Compound & Symmetry & Functional & Compression modulus [GPa] \\
\hline
NiMg₂Sn₄ & No. 36 & ML-r²SCAN & 59 \\
barium divanadate (Ba₂V₂O₇) & No. 2 & ML-r²SCAN & 54 \\
TiPd7Se2 & I4/mmm & ML-r²SCAN & 141 \\
Sc₄Rh₃Cu & No. 123 & ML-r²SCAN & 134 \\
Cd₄Te₃S & No. 31 & ML-r2SCAN+rVV10 & 46.3 \\
Ca₃MnN₄ & No. 31 & ML-r²SCAN & 91 \\
BaPt5Al & I-4m2 & ML-r²SCAN & 150 \\
Dy5Y4AsSe3S4 & C2/m & ML-r²SCAN & 90 \\
PbSiO₄ & No. 60 & ML-r²SCAN & 183 \\
SrAg3GaSe4 & P42/mmc & ML-r²SCAN & 50.1 \\
Pb₇ZrSi₆O₂₁ & No. 148 & ML-r²SCAN & 43.9 \\
V₂Ga₃ & No. 83 & ML-r²SCAN & 116 \\